Values estimated by a neural network for possibly hypothetical materials

NiAs₂ contact on ZnO(101̄0) by ML-r²SCAN with HSE06 band edges (remark: this method failed a lab check) => hole barrier height 2.31 eV
Co₂Si contact on Si(001), with interfacial Sb by ML-r²SCAN with HSE06 band edges (remark: this method failed a lab check) => hole barrier height 0.66 eV
ScNi contact on GaSb(001) by ML-r²SCAN with HSE06 band edges (remark: this method failed a lab check) => hole barrier height 0.40 eV
YCu5 on O-terminated diamond(110) by ML-r²SCAN with HSE06 band edges (remark: this method failed a lab check) => hole barrier height 1.69 eV
WGe₂ contact on AlN(0001̄) by ML-r²SCAN with HSE06 band edges (remark: this method failed a lab check) => hole barrier height 3.11 eV
V₃Ge contact on 6H-SiC(0001̄) by ML-r²SCAN with HSE06 band edges (remark: this method failed a lab check) => hole barrier height 1.83 eV
ErS contact on Si(110) by ML-r²SCAN with HSE06 band edges (remark: this method failed a lab check; 4f levels left out) => hole barrier height 0.41 eV
Zr₃In contact on InGaAs₂(110) by ML-r²SCAN with HSE06 band edges (remark: this method failed a lab check) => hole barrier height 0.66 eV
Nb3Ge on ZnO(10-10) by ML-r²SCAN with HSE06 band edges (remark: this method failed a lab check) => hole barrier height 2.57 eV
Pt₃In contact on β-Ga₂O₃(2̄01) by ML-r²SCAN with HSE06 band edges (remark: this method failed a lab check) => hole barrier height 3.25 eV
La₂Ni₃ contact on AlGaAs₂(001) by ML-r²SCAN with HSE06 band edges (remark: this method failed a lab check) => hole barrier height 1.19 eV
Pd₃Sn contact on SiGe(001) by ML-r²SCAN with HSE06 band edges (remark: this method failed a lab check) => hole barrier height 0.29 eV
Pt₃Sn contact on AlGaAs₂(001) by ML-r²SCAN with HSE06 band edges (remark: this method failed a lab check) => hole barrier height 0.76 eV
MgGa2 on diamond(001) by ML-r²SCAN with HSE06 band edges (remark: this method failed a lab check) => hole barrier height 0.83 eV
RhPb contact on diamond(111) by ML-r²SCAN with HSE06 band edges (remark: this method failed a lab check) => hole barrier height 1.23 eV
Lu contact on N-terminated diamond(001) by ML-r²SCAN with HSE06 band edges (remark: this method failed a lab check) => hole barrier height 1.55 eV
LaRu₂ contact on InP(001) by ML-r²SCAN with HSE06 band edges (remark: this method failed a lab check) => hole barrier height 1.26 eV
Rh₃Se₈ contact on 6H-SiC(0001) by ML-r²SCAN with HSE06 band edges (remark: this method failed a lab check) => hole barrier height 2.35 eV
HfSn contact on AlGaN₂(101̄0) by ML-r²SCAN with HSE06 band edges (remark: this method failed a lab check) => hole barrier height 2.75 eV
NiSi contact on Ge(110) by ML-r²SCAN with HSE06 band edges (remark: this method failed a lab check) => hole barrier height 0.07 eV
YSi contact on AlGaN₂(0001̄) by ML-r²SCAN with HSE06 band edges (remark: this method failed a lab check) => hole barrier height 2.28 eV
LaSe on 6H-SiC(0001) by ML-r²SCAN with HSE06 band edges (remark: this method failed a lab check) => hole barrier height 2.06 eV
Ta₂Ni contact on Si(110) by ML-r²SCAN with HSE06 band edges (remark: this method failed a lab check) => hole barrier height 0.64 eV
CuAl contact on CdSe(0001) by ML-r²SCAN with HSE06 band edges (remark: this method failed a lab check) => hole barrier height 1.75 eV
Cu₂Sb contact on O-terminated diamond(110) by ML-r²SCAN with HSE06 band edges (remark: this method failed a lab check) => hole barrier height 1.58 eV
Y contact on 3C-SiC(001) by ML-r²SCAN with HSE06 band edges (remark: this method failed a lab check) => hole barrier height 1.83 eV
Pt₃Pb contact on GaP(001) by ML-r²SCAN with HSE06 band edges (remark: this method failed a lab check) => hole barrier height 0.93 eV
CoAl contact on CdS(0001) by ML-r²SCAN with HSE06 band edges (remark: this method failed a lab check) => hole barrier height 2.27 eV
Ta₃Sn contact on β-Ga₂O₃(001) by ML-r²SCAN with HSE06 band edges (remark: this method failed a lab check) => hole barrier height 4.10 eV
NbAu₂ contact on BAs(110) by ML-r²SCAN with HSE06 band edges (remark: this method failed a lab check) => hole barrier height 0.32 eV
ZrRh₃ contact on Si(001), with interfacial Ca by ML-r²SCAN with HSE06 band edges (remark: this method failed a lab check) => hole barrier height 0.66 eV
NiSi₂ contact on 3C-SiC(001) by ML-r²SCAN with HSE06 band edges (remark: this method failed a lab check) => hole barrier height 1.90 eV